Learned estimates of DFT results for materials that may not exist (not calculations).

When the (011) Bi2W surface (space group Pnma, No. 62) is calculated with ML-r²SCAN, the work function is 4.13 eV.
When the (10-1) As2FeHfNiTa surface (space group P2_1/m, No. 11) is calculated with ML-r²SCAN, the work function is 4.01 eV.
We ran ML-r²SCAN on the (001) Al3IrO surface (space group Cmcm, No. 63) and found that its work function is 4.42 eV.
We ran ML-r²SCAN on the (10-10) Ga7IrNi8Si surface (space group P-3m1, No. 164) and found that its work function is 4.77 eV.
We ran ML-r²SCAN on the (221) cubic antiperovskite CuNNi3 surface and found that its work function is 4.94 eV.
We ran ML-r²SCAN on the (001) N5Tm4Zr surface (space group I4/m, No. 87) and found that its work function is 1.86 eV.
When the (001) Ag3Al2Au8 surface (space group P2/m, No. 10) is calculated with ML-r²SCAN, the work function is 4.68 eV.
When the (110) Ac2HgPd surface (space group Fm-3m, No. 225) is calculated with ML-r²SCAN, the work function is 2.82 eV.
When the (103) Cu2Fe3Ni3 surface (space group P4/mmm, No. 123) is calculated with ML-r²SCAN, the work function is 4.76 eV.
We ran ML-r²SCAN on the (10-17) Co3GeLa2 surface (space group R-3m, No. 166) and found that its work function is 2.69 eV.
We ran ML-r²SCAN on the (10-1) niobium diphosphide surface (space group C2/m, No. 12) and found that its work function is 5.16 eV.
When the (112) surface of CsTi2As2O (space group I4/mcm) is calculated with ML-r²SCAN, the work function is 3.21 eV.
We ran ML-r²SCAN on the (111) surface of VTi3 (space group I4/mmm) and found that its work function is 3.71 eV.
When the (130) B2LaRu surface (space group Cmcm, No. 63) is calculated with ML-r²SCAN, the work function is 3.26 eV.
We ran ML-r²SCAN on the (100) AuGeMg2 surface (space group F-43m, No. 216) and found that its work function is 3.97 eV.
When the (104) surface of YSc4Mg (space group P4/mmm) is calculated with ML-PBEsol, the work function is 3.60 eV.
When the (104) surface of Pt5Al3 (space group P4/mmm) is calculated with ML-r²SCAN, the work function is 5.08 eV.
We ran ML-r²SCAN on the (001) surface of Ti2AuTh (space group Cmcm) and found that its work function is 3.70 eV.
When the (0001) AgSbSn2Te4 surface (space group R-3m, No. 166) is calculated with ML-r²SCAN, the work function is 4.32 eV.
When the (021) surface of Ti3MoZn2 (space group Cmmm) is calculated with ML-r²SCAN, the work function is 3.79 eV.
We ran ML-r²SCAN on the (101) Al2FeIr surface (space group Cm, No. 8) and found that its work function is 4.58 eV.
We ran ML-r²SCAN on the (0001) Ir3La6MgO18Zn2 surface (space group R-3, No. 148) and found that its work function is 3.60 eV.
When the (111) CuGdOSb surface (space group P4/nmm, No. 129) is calculated with ML-r²SCAN, the work function is 3.96 eV.
When the (12-1) surface of Fe3CoAs8 (space group P-1) is calculated with ML-r²SCAN, the work function is 4.88 eV.